# Properties predicted by machine learning for real and hypothetical materials (not calculations)

Calculations on Ca<sub>2</sub>InGaS<sub>5</sub> (Pbca) (carriers: both) with ML-HSE06 with spin-orbit coupling where it matters, averaged at 300 K yield a mean hole mass in HSE06 of 2.1 mₑ.